Surrogate-model predictions

Within ML-predicted r2SCAN+rVV10, R-3m Ti5Al2C3(0001) on I41/amd NbBO4(100) (remark: this method failed a lab check: work of separation) is found to have a work of separation of 3.6 J m-2.